# Output of a DFT surrogate for materials that may not exist

Calculations on Ni3B7O13At (F-43c) (temperature: 300 K) with ML-r2SCAN+U yield a median heat-carrier lifetime of 0.7 ps.